These calculated values have been blurred a little, so none is exact

Within approximate HSE06, an extra, interstitial Be atom beside Cd in place of one Ga atom in hexagonal GaN is found to have a charge-conserving binding energy for Cd_Ga(-1) + Be_i(+2) → Cd_Ga–Be_i(+1) of 1.51 eV.